Estimated by a model fitted to DFT

compound, theory, remark, W_sep [J/m^2]
dititanium oxide (10-10) (P-3m1) on top of calcium carbonate (0001) (R-3c), estimated r2SCAN+rVV10, this method failed a lab check: work of separation, 1.59
Im-3m Na(110) on Pbca HfO2(011), estimated r2SCAN+rVV10, this method failed a lab check: work of separation, 1.15
Co2MnGa(110) (Fm-3m) on top of CoPt(100) (P4/mmm), estimated r2SCAN+rVV10, -, 4.36
hafnium nitride (100) (Fm-3m) on top of cobalt(100) (Fm-3m), estimated r2SCAN+rVV10, -, 3.17
CaTi2O4(001) (Cmcm) on top of molybdenum(100) (Im-3m), estimated r2SCAN+rVV10, -, 2.72
tantalum nitride (100) (Fm-3m) on top of lutetium(0001) (P6_3/mmc), estimated r2SCAN+rVV10, -, 3.13
Fm-3m Ag(100) on Cc Cu2SiSe3(010), estimated r2SCAN+rVV10, this method failed a lab check: work of separation, 1.09
CoPt(100) (P4/mmm) on top of molybdenum dioxide (100) (P4_2/mnm), estimated r2SCAN+rVV10, -, 1.93
Fm-3m Ag(100) on R-3m Sb2Te3(0001), estimated r2SCAN+rVV10, this method failed a lab check: work of separation, 0.9
lanthanum(0001) (P6_3/mmc) on top of LaMg2(111) (Fd-3m), estimated r2SCAN+rVV10, -, 1.96
boron arsenide (111)A (F-43m) on top of hafnium diselenide (0001) (P-3m1), estimated r2SCAN+rVV10, -, 0.29
SiC2N4(100) (Pn-3m) on top of silver aluminum telluride (101) (I-42d), estimated r2SCAN+rVV10, -, 0.95
platinum(100) (Fm-3m) on top of yttrium dodecaboride (111) (Fm-3m), estimated r2SCAN+rVV10, -, 5.15
titanium aluminide (101)–B-type pentoxide-type niobium pentoxide (100) interface, estimated r2SCAN+rVV10, this method failed a lab check: a work of adhesion's change between two substrates, 2.07
LaCd(100) (Pm-3m) on top of rubidium fluoride (100) (Fm-3m), estimated r2SCAN+rVV10, this method failed a lab check: work of separation, 0.75
Pm-3m HoTl(110) on P6/mmm TaB2(10-11), estimated r2SCAN+rVV10, -, 2.44
nickel monosilicide (001) (Pnma) on top of gallium nitride (10-10) (P6_3mc), estimated r2SCAN+rVV10, this method failed a lab check: work of separation, 3.52
Y2BiO2(001) (I4/mmm) on top of Pt2B(10-10) (P6_3/mmc), estimated r2SCAN+rVV10, -, 3.36
Pm-3m TbZn(100) on F-43m BeTe(100), estimated r2SCAN+rVV10, this method failed a lab check: work of separation, 2.06
P63/mmc V2AlC(10-10) on P4/mmm PdHg(110), estimated r2SCAN+rVV10, -, 1.66
Cmcm Pd3Te2(010) on P4/nmm LiOH(001), estimated r2SCAN+rVV10, this method failed a lab check: work of separation, 0.33
FeAl6(001) (Cmcm) on top of Nb2Se(100) (C2/m), estimated r2SCAN+rVV10, -, 1.93
FeNi3(110) (Pm-3m) on top of zinc selenide (110) (F-43m), estimated r2SCAN+rVV10, this method failed a lab check: work of separation, 1.61
Fm-3m Co(100) on P-62m Pt2Ge(11-21), estimated r2SCAN+rVV10, -, 3.72